Crystal & Space group & Functional & Predicted bandgap energy [eV] \\
\hline
K$_{2}$(SeH)I & P2$_{1}$/m & ML-HSE06 & 4.20 \\
Sc2TeSe & P-6m2 & ML-HSE06 & 0.00 \\
Zr$_{3}$Ti$_{8}$CdN$_{6}$ & Pm$\bar{3}$m & ML-HSE06 & 0.00 \\
MgAl$_{2}$GeN$_{4}$ & I$\bar{4}$2m & ML-HSE06 & 4.54 \\
Rb$_{3}$YSb$_{2}$O$_{6}$ & P$\bar{3}$m1 & ML-HSE06 & 3.91 \\
Cs$_{3}$AsSn$_{4}$ & Pnma & ML-GW (G₀W₀@r²SCAN) & 1.53 \\
Rb$_{4}$Si$_{5}$O$_{12}$ & C2/c & ML-HSE06 & 6.08 \\
Al5As3O3 & P42/mmc & ML-HSE06 & 0.78 \\
KAsO3 & P-1 & ML-HSE06 & 5.38 \\
AgSnHgSbSe4 & P1 & ML-DD-r²SCANH with spin-orbit coupling & 1.15 \\
RbCdInBr6 & C2 & ML-HSE06 & 4.00 \\
BaMoON$_{2}$ & P1 & ML-HSE06 & 1.66 \\
Mn$_{2}$BAl(AsO$_{4}$)$_{4}$ & P$\bar{1}$ & ML-HSE06 & 3.36 \\
RbVOBr$_{4}$ & C2 & ML-HSE06 with spin-orbit coupling & 1.78 \\
NaH$_{2}$ScO$_{4}$·H$_{2}$O & P2$_{1}$/m & ML-HSE06 & 6.33 \\
RbCrPbI$_{6}$ & P312 & ML-HSE06 & 2.01 \\
La6BO6N3 & Cmcm & ML-HSE06 & 1.94 \\
SrBi$_{2}$O$_{4}$ & R$\bar{3}$m & ML-HSE06 & 3.46 \\
LuAgGe & P$\bar{6}$2m & ML-HSE06 & 0.00 \\
KFeV$_{2}$O$_{7}$ & P$\bar{1}$ & ML-HSE06 & 3.64 \\
RbAg$_{7}$SnC$_{7}$O$_{20}$ & P1 & ML-DD-RSH-CAM with spin-orbit coupling & 4.91 \\
Sr$_{7}$CaCd$_{4}$As$_{8}$ & R3m & ML-HSE06 & 1.12 \\
SbScS$_{2}$ & P3m1 & ML-HSE06 & 0.00 \\
(SF$_{3}$)(BF$_{4}$) (trifluorosulfonium tetrafluoroborate) & Pnma & ML-HSE06 & 7.67 \\